- LaNi₃Ir₂ intermetallic in P6/mmm: ML-DFT-r2SCAN intraband plasma frequency 4.04 eV
- ZnWO₄(010) (wolframite structure) with a Cu₃Au(111) overlayer: ML-r²SCAN+rVV10 with HSE06 band edges Schottky barrier height for electrons 0.77 eV
- Sm₃SbO₃ in C2/m, W_Sb defect: ML-DD-RSH-CAM (remark: further charges may be stable; 4f levels left out) (0/+) defect level above the top of the valence band 0.15 eV
- CuZr₂GaSe₄ (copper zirconium gallium selenide) in R3m: ML-DFT-HSE06 predicted energy gap 0.10 eV
- Cu₆AuGe (copper gold germanide) in P6̄m2, (101̄0) face: ML-BEEF-vdW, on RPBE's structures E_ads(H) from BEEF-vdW -0.13 eV
- Mg2Te2AsAuO10 in P21/m: ML-DFT-r2SCAN static dielectric constant κ 9.0
- amorphous Si35B35Na30 oxide: ML-r²SCAN with HSE06's shift (remark: a learned potential made the glass; this method failed a lab check) predicted Tauc optical gap 6.47 eV
- amorphous Si49Al29Sn22 oxide: ML-r²SCAN+rVV10 (remark: a learned potential made the glass) Young's modulus 87 GPa
- PdCu₂Sb₂ (palladium copper antimonide) in R32, pair of Sb_Pd and Pd_Sb antisite defects, charge: 0: ML-DFT-r2SCAN antisite pair formation energy (nearby sites) 1.76 eV
- SnHfCaBaO₆ in F4̄3m: ML-DFT-r2SCAN electron effective mass m* 0.39 m_0
- CaCd₂Te₃ (calcium cadmium telluride) in Cmc2₁: ML-DFT-r2SCAN modulus of rigidity (G) 7.6 GPa
- Ca₂GaTaO₆ (calcium gallium tantalum oxide) in C2/m: ML-DFT-r2SCAN compression modulus 186 GPa
- BeTiN₂ (beryllium titanium nitride) in Pna2₁: ML-DFT-r2SCAN mean κ_lat at 300 K with no phonon–isotope scattering (r2SCAN phonon BTE) 29.8 W/m-K
- SnO (tin oxide) in Pca2₁, Liᵢ defect, defect formation energy minimized over growth conditions: ML-r²SCAN+rVV10 with HSE06 band edges (remark: further charges may be stable) formation energy for EF in the middle of the band gap 1.61 eV
- In₂Sr₃O₅F₂ in I4/mmm, (100) face, from the bulk band edges: ML-DFT-HSE06 valence band maximum below the vacuum level 4.50 eV
- interface of In₀.₅₆₂₅Al₀.₄₃₇₅As₀.₆₂₅P₀.₃₇₅ with ZnSe, strained to GaSb (001): ML-HSE06+SOC (remark: this method failed a lab check) conduction band offset of ZnSe with respect to In₀.₅₆₂₅Al₀.₄₃₇₅As₀.₆₂₅P₀.₃₇₅ -0.03 eV
- glassy Zr₂₅.₄B₄.₉Si₃.₁K₁.₄O₆₅.₂: ML-r²SCAN+rVV10 (remark: a learned potential made the glass) Young's modulus 114 GPa
- Sn15IrS24 in P1: ML-r²SCAN+rVV10 compression modulus 35.0 GPa
- Ti₃GaBi₃O₁₂ (titanium gallium bismuth oxide) in P1̄, (010) face, from the bulk band edges: ML-DFT-r2SCAN valence band maximum below the vacuum level 6.20 eV
- CaNi₄Ga₂ intermetallic in P4₂/mnm, (110) face: ML-DFT-r2SCAN r2SCAN Ead(OH) -1.55 eV
- UVNi7Sn in I212121: ML-DFT-r2SCAN average linear thermal expansivity at T = 300 K 11.4 ppm/°C
- amorphous Ba82N18 at 2.123 g/cm³: ML-r²SCAN+rVV10 (remark: a learned potential made the glass) Young's modulus 21.2 GPa
- glassy Ta₁₄.₉Hf₁₁.₇La₅.₁O₆₈.₃: ML-r²SCAN with HSE06's shift (remark: a learned potential made the glass; this method failed a lab check) predicted Tauc optical gap 4.92 eV
- HfSiO₄–Cr₃Co interface: ML-DFT-r2SCAN (remark: a learned potential made the glass) unrelaxed work of separation 1.68 J m-2